formula	symmetry	case	theory	result
glassy 81.3SiO<sub>2</sub>·9.9Sc<sub>2</sub>O<sub>3</sub>·8.8MgO	-	-	an ML model of a learned potential	density 2.4 g/cm³
K in Au at 550 K	-	-	ML-DFT-r2SCAN	free energy of segregation to grain boundaries -1.0 eV
KPdF<sub>5</sub> (potassium palladium fluoride)	P2<sub>1</sub>2<sub>1</sub>2<sub>1</sub>, No. 19	-	ML-DFT-r2SCAN	formation energy -2.0 eV per atom
Fr<sub>2</sub>ScF<sub>5</sub> (francium scandium fluoride)	P4/mmm, No. 123	(113) facet, from the bulk band edges	ML-r²SCAN+rVV10	ionization energy 7.3 eV